Surrogate-model predictions

{"compound": "PdTe(0001) [P6₃/mmc] on Sc₅Ge₃(0001) [P6₃/mcm]", "method": "surrogate r2SCAN+rVV10", "work of separation [J/m²]": 3.69}